# Machine-learning estimates for possibly hypothetical materials

We ran ML-DFT (r2SCAN) on the orthorhombic SrAu2B(1 0 0) surface (Pnma, No. 62) and found that its work function is 3.19 eV.

We ran ML-DFT (r2SCAN) on ZnO(0001) contacted by NiGe and found that its interface energy is 1.43 J/m².

When amorphous Ti76Nb24 oxide is calculated with ML-r2SCAN+rVV10 (remark: a learned potential made the glass), the Young's modulus is 109 GPa.

When the trigonal Ni2Ti3Si(01-12) surface (P-3m1, No. 164) is calculated with ML-RPBE, the work function is 3.96 eV.

When orthorhombic HfRuTe (Fmm2, No. 42) is calculated with ML-hybrid DFT (HSE06), the estimated band gap is 0.89 eV.

When the Cr(110)–thortveitite-type Y2Si2O7(111) interface is calculated with ML-r2SCAN+rVV10 with HSE06 band edges, the electron barrier is 1.94 eV.

When Hf(0001) on YF3(111) (β-YF3 structure) is calculated with ML-r2SCAN+rVV10 (remark: this method failed a lab check), the work of separation is 1.21 J/m².

We ran ML-hybrid DFT (HSE06) on the point defect F_O in tetragonal Sr4CaO5 (I4/m, No. 87) (remark: further charges may be stable) and found that its transition level above valence band (+1/0) is 4.92 eV.